Properties predicted by machine learning.

Formula  Functional  Shortest distance across the interface [Å]
cubic NdZn(100)/cubic CaSe(100) interface  ML-r²SCAN+rVV10  2.92
cubic Pd3Sn(100)/orthorhombic Ir2Si(001) interface  ML-r²SCAN+rVV10  2.45
cubic Cu(110)/cubic ZrOS(100) interface  ML-r²SCAN+rVV10  2.05
tetragonal BaS3(001)/cubic MgAg(100) interface  ML-r²SCAN+rVV10  2.31
I4/mmm Y2BiO2(101) on R-3 MgHfO3(10-14)  ML-r²SCAN+rVV10  1.98
tetragonal MnIr(112)/rhombohedral BaTiF6(01-12) interface  ML-r²SCAN+rVV10  2.01
orthorhombic Y3Ge4(001)/tetragonal BiOF(001) interface  ML-r²SCAN+rVV10  2.24
Fm-3m MgSe(100) on P4/nmm LaSF(001)  ML-r²SCAN+rVV10  2.57
cubic VH2(110)/rhombohedral CuAlO2(01-12) interface  ML-r²SCAN+rVV10  1.87
Pnma GdScO3(001) on P42/mnm MnF2(100)  ML-r²SCAN+rVV10  1.99
cubic LaS(100)/hexagonal GaS(0001) interface  ML-r²SCAN+rVV10  2.99
rhombohedral MgPdF6(11-20)/orthorhombic AlGaN2(010) [wurtzite (10-10)] interface  ML-r²SCAN+rVV10  1.79
TiO2(110) [P42/mnm]/rhombohedral SrZrN2(10-14) interface  ML-r²SCAN+rVV10  2.21
cubic Na(110)/cubic Al(111) interface  ML-r²SCAN+rVV10  3.04
cubic LiGa(111)/cubic TaC(100) interface  ML-r²SCAN+rVV10  2.02
rhombohedral ZnSnO3(11-20)/orthorhombic TiGe2(010) interface  ML-r²SCAN+rVV10  1.83
I41/amd ThCl4(100) on Pm-3m RuAl(111)  ML-r²SCAN+rVV10  2.34
Fm-3m MgSe(100) on P63/mmc PtSn(10-10)  ML-r²SCAN+rVV10  2.73
Pmmn Ag3Sn(100) on P-3m1 MgBr2(0001)  ML-r²SCAN+rVV10  3.48
tetragonal Ba2HfS4(110)/orthorhombic RuGa2(111) interface  ML-r²SCAN+rVV10  2.26
P63/mmc Ti2AlN(0001) on P63/mmc O(0001)  ML-r²SCAN+rVV10  1.99
I4/mmm In(101) on Fdd2 Y3Ge5(010), fit 2  ML-r²SCAN+rVV10  2.78
cubic YNiSb(110)/SiN(100) [Fm-3m] interface  ML-r²SCAN+rVV10  2.08
cubic Ag(111)/rhombohedral Mo3Te4(10-11) interface  ML-r²SCAN+rVV10  2.71